* holmium monotelluride (100) deposited on aluminum arsenide (100), fit 2: ML-r²SCAN+rVV10 (remark: this method failed a lab check) W_sep 1.1 J/m^2
* BaGa4O7 (P63/m): ML-DFT-r2SCAN E_form -2.3 eV atom⁻¹
* Cl2 N1 Sn1 (#12): ML-DFT-HSE06 predicted band-gap energy 3.6 eV
* Al1 Fe1 N1 Nb2 (#187): ML-DFT-PBEsol E_form -0.7 eV atom⁻¹
* amorphous 49.6Al2O3-27.4Ta2O5-23GeO2 (mol%): ML-DFT-r2SCAN (remark: a learned potential made the glass) form. energy -2.9 eV atom⁻¹
* Sn2 Te5 Y2 (#164), neutral vacancy on the Te sublattice, in the tellurium-rich limit: ML-r²SCAN+rVV10 formation energy E_f 2.6 eV
* a-Si47S53: ML-r²SCAN+rVV10 (remark: a learned potential made the glass) Young's modulus 26 GPa
* Al2 Mg2 O9 Sc1 Ta1 (#14): ML-DFT-r2SCAN effective mass of electrons 2.6 m0